A fitted model's guesses for known or invented materials (not first-principles results)

At the ML-r2SCAN level, cubic cesium tin fluoride Cs₂SnF₆ in Fm3̄m shows a predicted dE_g/d ln V of -1.26 eV.
According to ML-r2SCAN+rVV10, monoclinic C₁₄H₉BrOS in P2₁ has a predicted dE_g/d ln V of 1.40 eV.